None of the values below was calculated or measured; each is a machine-learned estimate of what the named method would yield. Some random noise has been added.

In the case of F in an interstitial position next to a substitutional Na impurity at the Ga site (F_{i}–Na_{Ga}) in CuAu-I ordered As2GaIn (P-4m2, ordered alloy), the binding energy (energy cost of separating the pair) for neutral defects from surrogate HSE06 is 1.1 eV.
With the surrogate HSE06 functional, the binding energy Eb for neutral defects (positive if bound) for the zinc interstitial paired with cerium-site niobium in ceria (CeO₂) (#225) works out to about 1.4 eV.
Checked the surrogate HSE06 binding energy (positive if they attract) (between neutral defects) for the bismuth–chromium complex (Bi(O)–Cr(i)) in wurtzite zinc(II) oxide (P6_3mc) and got about 2.02 eV.
Note that the surrogate HSE06 binding energy (positive if they attract) (between neutral defects) for an interstitial Zr atom paired with a substitutional Ga impurity at the W site in 2H-tungsten diselenide is 2.3 eV.
Here the E_bind for neutral pair from neutral constituents (positive means attraction) for the V_{Ti}–Au_{i} center in rutile TiO2 is given by surrogate HSE06 as about 5.5 eV.
Applied to a complex of N on the O site and N on the O site in monoclinic ZrO2 (P2_1/c, no. 14), surrogate HSE06 gives the E_bind for neutral defects (> 0 is attractive) as 0.2 eV.
As for the barium-on-W substitution and the tin-on-W substitution on neighbouring sites in monolayer WS2, the pair binding strength (energy by which the neutral pair lies below its separate neutral constituents) with surrogate HSE06 comes out at 1.2 eV.
The surrogate HSE06 value of the pair binding energy (neutral defects, isolated defects minus complex) for a vacant As site paired with a Ni interstitial in zinc-blende BAs is 4.49 eV.
The table lists the surrogate HSE06 binding energy (cost of moving the two defects far apart, all species neutral) for substitutional hydrogen on the Mo site with a single nickel atom replacing Te as its nearest neighbour in monolayer MoTe2 as 2.1 eV.
The predicted Eb for neutral pair from neutral constituents (isolated defects minus complex) for the B–P complex (B_i–P_O) in rhombohedral perovskite lanthanum aluminate, using surrogate HSE06, is 5.1 eV.
If surrogate HSE06 is used for a defect pair of arsenic replacing oxygen and interstitial chromium in monoclinic gallium(III) oxide, the resulting binding energy of the complex (neutral pair from neutral constituents, > 0 is attractive) is about 2.57 eV.
Question: For the Taᵢ–Wᵢ center in zinc-blende ZnS (F-43m, #216), what is the binding energy of the complex (neutral pair from neutral constituents, positive if bound) in surrogate HSE06? Answer: 3.1 eV.
In this work, the binding energy of the complex (energy cost of separating the pair) for neutral pair from neutral constituents for a Hf vacancy defect neighboring interstitial Cl in zircon-type hafnium silicate at the surrogate HSE06 level is 8.07 eV.
We consider Pd incorporated on the Ti sublattice neighboring a C interstitial in rutile TiO2, for which the surrogate HSE06 association energy (> 0 is attractive) for neutral defects is 1.90 eV.
The binding energy (positive if they attract) (between neutral defects) obtained with surrogate HSE06 for a substitutional antimony impurity at the silicon site next to interstitial vanadium in 3C-silicon carbide is 0.3 eV.
